Approximate values: calculated results with some random noise added.

Within approximate HSE06, the partition energy (inside Si0.75Ge0.25 less inside Si) for interstitial Br at the Si0.75Ge0.25/Si(001) interface (sheet concentration of 1.69×10¹⁴ atoms/cm²) (remark: the alloy is an ordered stand-in) comes to about -0.30 eV.
The entry for interstitial Cu at the Si0.75Ge0.25/Si(110) interface (sheet concentration of 1.19×10¹⁴ atoms/cm²) (remark: the alloy is an ordered stand-in) records the approximate r2SCAN segregation energy (from the interior of Si) as 0.0 eV.
Approximate r²SCAN+rVV10 with HSE06 band edges puts the conduction offset (film less substrate) for OsAs2 (101) (Pnnm) covered by SrTiO3 (100) (Pm-3m) at about -0.83 eV.
Approximate r2SCAN predicts the segregation energy at the deepest site for Sb in Ru at 500 K to be -0.67 eV.
